Machine-learning estimates, not calculations

Formula & Method & Remark & Work of interfacial separation [J/m²] \\
\hline
Pd7Se4 (010) on top of Ru (10-10) & estimated r2SCAN+rVV10 & - & 3.29 \\
SrRuO3 (010) on top of Sr2ZnN2 (001) & estimated r2SCAN+rVV10 & this method failed a lab check: work of separation & 3.68 \\
ThIr5 (0001) on top of Ru (0001) & estimated r2SCAN+rVV10 & - & 5.7 \\
hexagonal YSi2 (10-11) on top of NbAs (101) & estimated r2SCAN+rVV10 & - & 2.02 \\
Li (110) on top of Ti2C (110) & estimated r2SCAN+rVV10 & - & 2.62 \\
P4/mmm MnPd(001) on Pm-3m LaSn3(110) & estimated r2SCAN+rVV10 & - & 2.49 \\
TlAgTe (100) on top of hexagonal MoTe2 (0001) & estimated r2SCAN+rVV10 & - & 0.31 \\
KZnF3 (100) on top of RuP2 (101) & estimated r2SCAN+rVV10 & - & 0.97 \\
YCo5 (10-10) on top of Ta (110) & estimated r2SCAN+rVV10 & - & 4.97 \\
InNbO4 (010) on top of AgInS2 (110) & estimated r2SCAN+rVV10 & - & 0.55 \\
Ti (0001) on top of Ir3Si (110) & estimated r2SCAN+rVV10 & - & 7.03 \\
TiGe2 (111) on top of ThOS (001) & estimated r2SCAN+rVV10 & this method failed a lab check: work of separation & 0.45 \\
Ti4O5 (101) on top of TlBiTe2 (0001) & estimated r2SCAN+rVV10 & this method failed a lab check: work of separation & 1.64 \\
SrGa4 (112) on top of HfRu (110) & estimated r2SCAN+rVV10 & - & 2.68 \\
Im-3m Fe(110) on Im-3m W(110) & estimated r2SCAN+rVV10 & - & 5.38 \\
P42/mnm V8N(110) on I41/amd Mo2N(001) & estimated r2SCAN+rVV10 & - & 5.16 \\